Approximate values from a learned model for materials that may not exist (not calculations):

Ba₄Bi₄Se₁₁ in Pnnm
functional: ML-HSE06 hybrid DFT
predicted band-gap energy: 1.4 eV

Sr₇SSe₅ in Cmcm
functional: ML-HSE06 hybrid DFT
predicted band-gap energy: 0.0 eV

Ba₃B₂O₆ in I4/mmm
functional: ML-G0W0 with spin-orbit coupling
predicted band-gap energy: 5.5 eV

K2GeBr4 in C2/m
functional: ML-HSE06 hybrid DFT
predicted band-gap energy: 3.5 eV

Al₇₂AsO₇₂N₂₃ in P3m1
functional: ML-HSE06 hybrid DFT
predicted band-gap energy: 4.0 eV

Cu₂WTe₂S in Cc
functional: ML-HSE06 hybrid DFT
predicted band-gap energy: 0.8 eV

SbBrF₂ in P2₁/c
functional: ML-HSE06 hybrid DFT
predicted band-gap energy: 4.7 eV

CdTl₄ in P1̄
functional: ML-HSE06 hybrid DFT
predicted band-gap energy: 0.0 eV

NaCa₂CuS₃ in R3m
functional: ML-HSE06 hybrid DFT
predicted band-gap energy: 2.6 eV

Ra2CeS4 in I4/mmm
functional: ML-HSE06 hybrid DFT
predicted band-gap energy: 1.9 eV

filled skutterudite ThFe₄P₁₂
functional: ML-HSE06 hybrid DFT
predicted band-gap energy: 1.1 eV

Rb4FeU3O12 in Im-3m
functional: ML-HSE06 hybrid DFT
predicted band-gap energy: 3.2 eV

Cu3ZnInSnSe6 in P21
functional: ML-HSE06 hybrid DFT
predicted band-gap energy: 0.7 eV

FrBaVS₄ in R3̄
functional: ML-HSEsol
predicted band-gap energy: 2.6 eV

CaB₆S₁₀ in P2₁/c
functional: ML-HSE06 hybrid DFT
predicted band-gap energy: 3.8 eV

MgS2O3 in Pnma
functional: ML-GW (G0W0@r2SCAN)
predicted band-gap energy: 6.9 eV